At the ML-DD-RSH-CAM level, iron incorporated on the hafnium sublattice in Hf3GeO8 in #121 (remark: further charges may be stable) shows a transition level above valence band (0/-1) of 1.43 eV.
According to ML-r²SCAN with HSE06 band edges, an arsenic monovacancy in NaZnSnAs in #19 (remark: further charges may be stable) has a transition level above valence band (0/-1) of 0.36 eV.
At the ML-r²SCAN+rVV10 with HSE06 band edges level, Ge on As's site in Sn3As8 in I213 (remark: further charges may be stable) shows a transition level above valence band (0/-1) of 0.07 eV.
According to ML-r²SCAN with HSE06 band edges, Co on Sn's site in Cu2CdSnSe3S in Cm (remark: further charges may be stable) has a transition level above valence band (0/-1) of 0.32 eV.